A fitted model's guesses for materials that may not exist (not simulated directly)

ML-DFT-HSE06 predicts that an oxygen-for-sulfur substitution (OS) in SnAg$_4$Zn$_2$CeS$_8$ (Pc) (remark: further charges may be stable) has a (0/-1) defect level below the bottom of the conduction band of 0.0 eV.